crystal; symmetry; system; functional; remark; result
Cu₂CdSiS₄; Pc; substitutional nitrogen impurity at the sulfur site; ML-DFT-HSE06; further charges may be stable; (0/-1) thermodynamic transition level above the valence band edge 0.65 eV
monolayer GaTe on Cd(10-10); -; -; ML-r²SCAN+rVV10; -; work of separation without relaxation 0.32 J m-2
Nb₄N₅/Si(110) Schottky contact, with interfacial P; -; -; ML-DFT-r2SCAN; -; interfacial energy 1.16 J m-2
P2₁/m Bi₂In₄S₉(001)/F-43m SiC(110) junction; -; -; ML-r²SCAN+rVV10; this method failed a lab check; W_sep 1.65 J m-2
Ba4Ta2O9; P63/m; Ni on Ta's site; ML-r²SCAN with HSE06 band edges; further charges may be stable; (+1/0) thermodynamic transition level above the valence band edge 1.18 eV
BeSiB; Cmcm; (150) surface; ML-DFT-r2SCAN; -; E_vac − E_F 4.44 eV
β-Al₁.₅Ga₀.₅O₃–β-Ga₂O₃ heterointerface, (001) orientation, at the in-plane lattice constant of β-Ga₂O₃; -; -; an ML model of a dielectric-dependent hybrid+SOC; this method failed a lab check; valence band step from β-Ga₂O₃ to β-Al₁.₅Ga₀.₅O₃ -0.26 eV
In₀.₅Al₀.₅Sb–In₀.₄₃₇₅Al₀.₅₆₂₅As₀.₈₇₅Sb₀.₁₂₅ heterointerface, (001) orientation, at the in-plane lattice constant of In₀.₃₇₅Al₀.₆₂₅As; -; -; ML-HSE06+SOC; this method failed a lab check; valence band step from In₀.₄₃₇₅Al₀.₅₆₂₅As₀.₈₇₅Sb₀.₁₂₅ to In₀.₅Al₀.₅Sb 0.97 eV
Rh(SO₄)F; C2/c; -; ML-DFT-r2SCAN; -; conduction-band effective mass 2.04 m_e
K₂RbNa₆U₃Br₁₈; P312; -; ML-DFT-HSE06; -; ion-clamped dielectric constant 2.81
PuNiC₂; Amm2; (010) slab; ML-DFT-r2SCAN; -; E_vac − E_F 3.07 eV
Lu₂MgS₄ thiospinel; -; evaluated at temperature T = 300 K; ML-DFT-r2SCAN; -; lattice contribution to thermal conductivity in the isotopically pure limit 8.6 W m⁻¹ K⁻¹
amorphous AsTe (atomic ratio As:Te = 12:88); -; -; ML-DFT-HSE06; a learned potential made the glass; estimated band gap excluding tail states 1.13 eV
GaAs₀.₅P₀.₅–GaAs₀.₈₇₅Sb₀.₁₂₅ heterointerface, (001) orientation, at the in-plane lattice constant of GaAs; -; -; ML-HSE06+SOC; this method failed a lab check; valence band step from GaAs₀.₈₇₅Sb₀.₁₂₅ to GaAs₀.₅P₀.₅ -0.37 eV
Zr₃AgCCl₉; P2₁/c; -; ML-GW (G0W0@r²SCAN); -; estimated bandgap 3.69 eV
Zr₈Bi₇Te₉; Cmm2; -; ML-r²SCAN+rVV10; -; G 46.2 GPa
WSiO₅; Cc; substitutional phosphorus impurity at the oxygen site, growth conditions giving the lowest defect formation energy; ML-r²SCAN with HSE06 band edges; further charges may be stable; ΔH_f (E_F = E_VBM + E_g/2) 2.70 eV
RhPS; Pmn2₁; -; ML-DFT-r2SCAN; -; estimated bandgap 0.76 eV
Sr3CrSbO7; I4mm; -; ML-r²SCAN+U; -; ΔH_f -2.69 eV atom⁻¹
Cmcm ScSi(111) on P63mc CdS(10-10); -; -; ML-r²SCAN+rVV10 with HSE06 band edges; this method failed a lab check; Φ_Bn 0.17 eV
Zr₂Al₂Pd; P4/mbm; -; ML-DFT-r2SCAN; -; G 73 GPa
Sr₄Al₆S₁₂Se; I-43m; -; ML-DFT-r2SCAN; -; G 14.4 GPa
CaTb₄O₂Ru₃; R-3m; (0001) slab; ML-r²SCAN+rVV10; -; E_vac − E_F 2.81 eV
Pbcn Mo2C(101) on C2/m In2Si2O7(110); -; -; ML-r²SCAN+rVV10; this method failed a lab check; W_sep 2.28 J m-2
BaLa₂PdO₅; P4/mbm; substitutional nitrogen impurity at the oxygen site; ML-DD-RSH-CAM; further charges may be stable; (0/-1) thermodynamic transition level above the valence band edge 2.48 eV
I4/mcm Co₂B(110) contact on I-42m Zr₃GeO₈(001); -; -; ML-r²SCAN+rVV10 with HSE06 band edges; this method failed a lab check; Φ_Bn 1.64 eV
InGaSe₃; Cc; -; ML-rev-vdW-DF2; -; ΔH_f -0.53 eV atom⁻¹
LiAlO2; P21/c; -; ML-DFT-PBEsol; -; G 43.1 GPa
Sr3CaNd8Pt4O20; P4/mbm; -; ML-DFT-HSE06; -; ion-clamped dielectric constant 4.72
Li₃O₃(SbO₄); R3m; -; ML-DFT-r2SCAN; -; conduction-band effective mass 1.65 m_e
HfCo5; C2/m; (310) surface; ML-DFT-r2SCAN; -; E_vac − E_F 4.31 eV
SrGa₄O₇; C2/c; (100) slab; ML-BEEF-vdW, on RPBE's structures; -; adsorption energy ΔE_O calculated with the BEEF-vdW functional 2.14 eV